A fitted model's guesses for materials that may not exist (not calculations)

When the Li–Ga exchange defect in GaLi (C2) (charge: 0) is calculated with ML-r²SCAN, the antisite pair formation energy (nearby sites) is 1.0 eV.
When Ba2Ca9O20Ru3Ta (I4mm) is calculated with ML-r²SCAN (remark: without LO-TO splitting), the highest phonon wavenumber at q = 0 (without LO–TO splitting) is 784 cm⁻¹.
We ran ML-r²SCAN+rVV10 on amorphous La–Sr–Si–O–N (37.5 at.% La, 4.1 at.% Sr, 3.6 at.% Si, 29 at.% O and 25.7 at.% N) (remark: a learned potential made the glass) and found that its E-modulus is 69 GPa.
When Hf6S17Te (P1) is calculated with ML-r²SCAN+rVV10, the formation energy is -1.3 eV/atom.